Approximate values from a learned model for possibly hypothetical materials (not calculations):

Calculations on a Fe(110) coating on rock salt-structured BaO(001) with ML-r²SCAN+rVV10 with HSE06 band edges yield an n-type barrier height of 0.68 eV.
Calculations on a TiAl(101) coating on zircon-structured YVO4(100) with ML-r²SCAN+rVV10 with HSE06 band edges yield an n-type barrier height of 0.28 eV.
With ML-r²SCAN+rVV10 with HSE06 band edges, we obtain for Pt(001) on BaWO4(001) (scheelite structure) an n-type barrier height of 2.78 eV.
Calculations on Pb(001) on MgWO4(−111) (wolframite structure) with ML-r²SCAN+rVV10 with HSE06 band edges yield an n-type barrier height of 0.42 eV.